Learned estimates of DFT results (not calculations)

ML-r2SCAN+U+rVV10 gives C6H18Si2O16 (P-1) a hole mass of 13.0 m_e.
an ML model of a dielectric-dependent hybrid + spin-orbit coupling gives β-Al1.25In0.5Ga0.25O3/β-Al1.25Ga0.75O3 on β-Al0.25In0.25Ga1.5O3(001) (remark: this method failed a lab check) a band offset VBM(β-Al1.25In0.5Ga0.25O3) − VBM(β-Al1.25Ga0.75O3) of 0.06 eV.
ML-r2SCAN+rVV10 gives Au6 C6 Cl10 Cs3 Rb2 Sr12 (Immm) an enthalpy of formation of -1.35 eV/atom.
ML-r2SCAN meta-GGA predicts that the (001) surface of FeBe3 (Pmmn) has an electron work function of 4.86 eV.
ML-r2SCAN meta-GGA predicts that C2 La2 Rh3 (Cmmm) has a G-modulus of 42.6 GPa.
ML-r2SCAN+rVV10 predicts that the MgAu(100)/LaSe(100) interface (remark: this method failed a lab check) has an ideal work of separation (W_sep) of 1.60 J/m^2.
ML-r2SCAN meta-GGA gives Cd5 Li6 Na4 S20 Sn5 (I-42m) an orientation-averaged linear expansion coefficient α(300 K) of 11.8 ×10⁻⁶ K⁻¹.
ML-r2SCAN+rVV10 predicts that Pt2SnO6 (C2/m) has a predicted VBM–CBM gap of 1.86 eV.
ML-r2SCAN+rVV10 predicts that C2H6CsNO4S2 (P2_1/c) has an enthalpy of formation of -0.77 eV/atom.
ML-r2SCAN meta-GGA predicts that the (110) surface plane of O6 Rh1 Ru2 (P4_2/mnm) has a surface energy per unit area of 1.47 J/m^2.
ML-r2SCAN meta-GGA predicts that Ga1 Ni6 Pt5 (Immm) has a G-modulus of 85 GPa.
ML-r2SCAN meta-GGA predicts that Ba3Mg7Zn2Ni3Pd3 (P-6m2) has an enthalpy of formation of -0.26 eV/atom.
ML-r2SCAN+rVV10 predicts that the (102) surface plane of La2 Mg1 N1 (P4/nmm) has a surface energy per unit area of 0.88 J/m^2.
ML-r2SCAN with HSE06 band edges predicts that Sc3RuC4 on top of AlGaAs2(110) (remark: this method failed a lab check) has a Schottky barrier Φ_n of 0.66 eV.
ML-r2SCAN meta-GGA gives hydrogen in rhodium at 900 K a Gibbs energy of GB segregation of -0.36 eV.
ML-r2SCAN+rVV10 gives the (10-11) surface plane of C1 Ru2 Ta2 (P6_3/mmc) a surface energy per unit area of 2.92 J/m^2.